Values estimated by a neural network for real and hypothetical materials (not first-principles results):

Calculations on Mg8Hg7Sn16GeP32 (P-4) with ML-HSEsol yield an estimated electronic band gap of 0.45 eV.
With ML-HSE06, we obtain for Lu2Ni2Al (Pmmm) an estimated electronic band gap of 0.00 eV.
With ML-HSE06, we obtain for LaMg2PN4 (I-42m) an estimated electronic band gap of 3.53 eV.
Calculations on Mg2Fe2O5 (Ima2) with ML-DD-r2SCANH with spin-orbit coupling yield an estimated electronic band gap of 3.88 eV.
Calculations on KNaFeCl4 (P3) with ML-HSE06 yield an estimated electronic band gap of 3.75 eV.
Calculations on CuRhP2O7 (P2_1) with ML-HSE06 yield an estimated electronic band gap of 1.92 eV.
Calculations on Cd2ZnMoO6 (C2/c) with ML-HSE06 yield an estimated electronic band gap of 3.17 eV.
With ML-HSE06, we obtain for Sc3Mo3As4 (Fddd) an estimated electronic band gap of 0.00 eV.
Calculations on NiHfF6 (Cm) with ML-HSE06 yield an estimated electronic band gap of 6.47 eV.
Calculations on YCo3O6 (Ia-3) with ML-HSE06 yield an estimated electronic band gap of 3.22 eV.
With ML-HSE06, we obtain for CaCrBiWO6 (P2_1/c) an estimated electronic band gap of 1.15 eV.
With ML-HSE06, we obtain for Ra7Au4O (C2/m) an estimated electronic band gap of 0.00 eV.